Surrogate-model predictions

{"compound": "diamond cubic silicon", "space_group": "Fd-3m", "system": "lithium on a lattice site neighboring zinc on a lattice site", "method": "ML-estimated HSE06", "remark": "shallow levels aren't counted", "(+/0) level relative to the valence band maximum [eV]": 0.05}
{"compound": "3C-silicon carbide", "system": "tin incorporated on the carbon sublattice neighboring cobalt in an interstitial position", "method": "ML-predicted HSE06", "remark": "shallow levels aren't counted", "(3+/2+) level relative to the valence band maximum [eV]": 0.03}
{"compound": "wurtzite aluminum nitride", "system": "rhenium incorporated on the aluminum sublattice neighboring tellurium incorporated on the nitrogen sublattice", "method": "surrogate HSE06", "remark": "shallow levels aren't counted", "(4+/3+) level relative to the valence band maximum [eV]": 0.2}
{"compound": "monoclinic hafnium oxide", "space_group": "P2_1/c", "system": "lutetium incorporated on the hafnium sublattice neighboring tellurium incorporated on the oxygen sublattice", "method": "ML-predicted HSE06", "remark": "shallow levels aren't counted", "(7+/5+) level relative to the valence band maximum [eV]": 0.55}